These calculated values have been blurred a little, so none is exact

approximate HSE06 predicts that Mg on Hf's site next to Nb on Hf's site in monoclinic HfO2 (space group P21/c) has a binding energy of the pair in charge state -1 of 0.39 eV. approximate r2SCAN predicts that Zr_int [+4] in SrTiO3 (space group I4/mcm) (tetragonal) has a migration enthalpy (in all three dimensions) of 2.4 eV. approximate r2SCAN predicts that diffusing Sn interstitials in the +2 charge state in β-Ga2O3 has a migration enthalpy (along [0 1 0]) of 1.33 eV. approximate HSE06 gives the Al_Si-B_C pair in zinc-blende SiC (remark: Al_Si(0) may not be converged) a stabilization energy of the pair in Al_Si(0) + B_C(0) → Al_Si–B_C(0) of 0.89 eV. approximate HSE06 predicts that F substituting for O paired with an extra, interstitial O atom in hexagonal La2O3 (remark: the host may rearrange around F_O–O_i(0); a level of F_O(0) may be missing) has a neutral binding energy of 2.38 eV. approximate r2SCAN predicts that vacancy-assisted B on Ga sites (with V_Ga) in the -3 charge state in GaP (space group F-43m) (zinc-blende) (remark: The lowest form's or the saddle's largest moves, in the smaller cell and then in HSE06, add up to over 0.8 Å, so HSE06's value is less sure) has a migration barrier (in all three dimensions) of 3.22 eV. approximate HSE06 gives a N atom occupying an O site next to Na at a Zn site in wurtzite ZnO (remark: a level of Na_Zn may be missing) a binding energy (positive if they attract) (Fermi level at the conduction band's bottom) of -1.05 eV. approximate HSE06 predicts that one H atom in an interstitial position immediately neighbouring substitutional As on the C site in C (space group Fd-3m) has a binding energy for As_C(+1) + H_i(0) → As_C–H_i(+1) of -0.26 eV. approximate r2SCAN gives Fe_Al with a neighbouring V_Al [-3] in α-Al2O3 (unpaired electrons: 5) (remark: 1 of the search's elastic bands or relaxations gave no result, which could hide a lower path) an energy barrier for diffusion (excluding formation) (in all three dimensions) of 2.25 eV. approximate HSE06 predicts that the Sn_Si-H_i complex in c-Si has a location of ε(+1/-1) above the valence band edge of 0.57 eV. approximate HSE06 gives an O atom at an interstitial site beside interstitial H in cubic Y2O3 (space group Ia-3) a binding energy of the -1 complex of 0.82 eV. approximate HSE06 gives a nearest-neighbor pair of a Li interstitial and a C atom occupying a Si site in α-quartz SiO2 (remark: C_Si–Li_i can rearrange into a lower defect) an energy lowering upon pairing, C_Si(0) + Li_i(+1) → C_Si–Li_i(+1) of 0.62 eV. approximate HSE06 predicts that an Al_In substitution next to substitutional nitrogen on the oxygen sublattice in bixbyite In2O3 has a ε(0/-1) − E_V of 2.09 eV. approximate HSE06 gives substitutional C on the B sublattice next to a N vacancy in bulk hexagonal BN (remark: C_B–v_N can rearrange into a lower defect) an equilibrium binding energy at the valence band's top of -1.51 eV. approximate HSE06 predicts that a single Si atom replacing Hf in the first coordination shell of one F atom in place of a host O atom in HfSiO4 (space group I41/amd) has a transition level above valence band (+2/+1) of 1.05 eV. approximate HSE06 predicts that the P_Si substitutional defect and one La atom in place of a host Zr atom on neighbouring sites in ZrSiO4 (space group I41/amd) has a +1/0 ionization level above the VBM of 0.66 eV.